Task: estimate the ML-r²SCAN result for crystalline Ti₃TaC₄/Al₂O₃, interfacial oxygen 4.5 nm⁻² (remark: a learned potential made the glass; this method failed a lab check).
Answer: effective work function (EWF) 3.81 eV

Task: estimate the ML-r²SCAN result for the Ti₂VAu(1 0 0) surface [No. 40].
Answer: E_vac − EF 3.88 eV

Q: What does ML-r²SCAN give for glassy Zr₀.₆₈Si₀.₁₆W₀.₀₈Cu₀.₀₈ (remark: a learned potential made the glass)?
A: The ρ is 7.13 g/cm3.

Task: estimate the ML-r2SCAN+U result for Pb₂MnCrO₆ [No. 12] (remark: without LO-TO splitting).
Answer: highest phonon wavenumber at q = 0 (without LO–TO splitting) 683 1/cm

Q: What does ML-r2SCAN with HSE06 band edges give for Si (100) covered by VNi₂, with interfacial Ag (remark: this method failed a lab check)?
A: The n-SBH is 0.56 eV.

Task: estimate the ML-r2SCAN+rVV10 result for SrO-terminated cubic perovskite-structured SrTiO₃ (001) with an Ir (001) overlayer (remark: this method failed a lab check).
Answer: separation work 1.24 J m⁻²

Task: estimate the ML-r²SCAN result for the NbBi₂(1 0 1̄) surface [No. 12].
Answer: E_vac − EF 4.44 eV

Task: estimate the ML-r2SCAN on a learned potential's paths result for diffusion of interstitial germanium in Ba₃Ge₄ [No. 63] (path: the easiest).
Answer: activation barrier for hopping 0.67 eV

Q: What does ML-r²SCAN give for the L12 TmTl₃(1 0 0) surface?
A: The E_surf is 0.67 J m⁻².

Task: estimate the ML-r2SCAN+U result for PtScO₃ [No. 14].
Answer: predicted bandgap 1.10 eV

Q: What does ML-r2SCAN on a learned potential's paths give for migration of the hydrogen vacancy in LiBr·H₂O [No. 63] (ion charge: 1, path: the easiest)?
A: The activation barrier for hopping is 0.27 eV.

Task: estimate the ML-r²SCAN result for CaCuSn [No. 44].
Answer: predicted bandgap 0.00 eV

Q: What does ML-r2SCAN+rVV10 with HSE06 band edges give for tetragonal YSi₂ (103) on a rhombohedral LaAlO₃ (112̄0) substrate (remark: this method failed a lab check)?
A: The n-SBH is 1.18 eV.

Task: estimate the ML-r2SCAN+rVV10 with HSE06 band edges result for Pnma Sb2S3(100) on P4mm BaTiO3(100).
Answer: Ev(Sb₂S₃) - Ev(BaTiO₃) 1.68 eV

Task: estimate the ML-r²SCAN result for InV₇O₁₉ [No. 188].
Answer: shear modulus 20.3 GPa

Q: What does ML-r2SCAN, quasi-harmonic to first order give for MgHfZrN3 [C2/m]?
A: The direction-averaged linear expansion coefficient αL(300 K) computed with the r2SCAN functional is 7.6 ×10⁻⁶ K⁻¹.